Machine-learning estimates, not calculations

At the estimated HSE level, the complex formed by an O atom occupying a Ge lattice site and C at an interstitial site in zinc-blende SiGe in F-43m (ordered alloy phase) (remark: shallow levels aren't counted) shows an ε(+/0) − Ev of 0.07 eV.

According to ML-estimated r²SCAN, Mn_i diffusion in tetragonal HfSiO4 in I4_1/amd (zircon-type, 1+ charge state) has a migration barrier of 0.57 eV.

According to ML-predicted HSE, the complex formed by a Se atom occupying a N lattice site and H at an interstitial site in wurtzite AlN in P6_3mc has a binding energy of the complex (positive = bound) for neutral defects of 3.84 eV.

According to estimated HSE, the complex formed by a P atom occupying a Si lattice site and Cr at an interstitial site in quartz (SiO2) in P3_221 (remark: shallow levels aren't counted) has an ε(+/0) − Ev of 5.28 eV.